Within ML-HSE06 + SOC, In0.4375Ga0.5625Sb/In0.25Al0.1875Ga0.5625Sb on In0.5Ga0.5Sb(001) (remark: this method failed a lab check) is found to have a CBO (In0.25Al0.1875Ga0.5625Sb − In0.4375Ga0.5625Sb) of 0.20 eV. The (0001) facet of Ti6Ta3Sn4C6 (P63/mmc) was studied in ML-r²SCAN, where its WF equals 5.08 eV. Ni3Zn (Pm-3m) was studied in ML-r²SCAN, quasi-harmonic to first order, where its r2SCAN-calculated average linear thermal expansivity at T = 300 K equals 12.5 ppm/K. Within ML-r²SCAN, iron-tungsten-zirconium amorphous alloy (84 at.% Fe, 9 at.% W and 7 at.% Zr) (remark: a learned potential made the glass; the modulus is about 15% above a fully relaxed glass's) is found to have a Young's modulus E of 143 GPa. Eu3U2O10 (C2/m) was studied in ML-r²SCAN, where its bare plasma frequency ωpl equals 0.48 eV. A magnesium-for-aluminum substitution in silver aluminium diselenide (AgAlSe2) (I-42d) was studied in ML-r²SCAN with HSE06 band edges (remark: further charges may be stable), where its acceptor ionization energy (0/−) equals 0.19 eV. YPt2Fe (Pnma) was studied in ML-r²SCAN, where its B0 equals 146 GPa. Within ML-r²SCAN, Ge and O on each other's sites in Sr8SnGe7O24 (C2/m) (charge: 0) is found to have a swap energy ΔE_swap for two nearby atoms of 8.56 eV. Mg5ZrZn6 (Cmmm) was studied in ML-r²SCAN, where its shear modulus G equals 34.6 GPa. Within ML-r²SCAN, YIr in contact with CdS (000-1) is found to have an interfacial energy σ of -1.14 J m⁻². Within ML-r²SCAN+rVV10, the α-In2Se3 monolayer (octahedral In down)/Sc (0001) interface is found to have an unrelaxed work of adhesion of 6.59 J m⁻². The (110) facet of NaGaO3 (P21/c) was studied in ML-r²SCAN, where its ionization potential (IP) equals 5.28 eV. the h-BN monolayer/RhTe2 interface was studied in ML-r²SCAN+rVV10 with HSE06 band edges (remark: this method failed a lab check), where its electron Schottky barrier equals 3.83 eV. Be on Sr's site in BaSrTiBe5N6 (P-1) was studied in ML-r²SCAN with HSE06 band edges (remark: further charges may be stable), where its acceptor ionization energy (0/−) equals 2.98 eV. Ca2PbSnSe4 (Imm2) was studied in ML-r²SCAN+rVV10, where its E_f equals -1.41 eV per atom. BaCd2V2O8 (Pc) was studied in ML-HSE, where its estimated Eg equals 4.74 eV.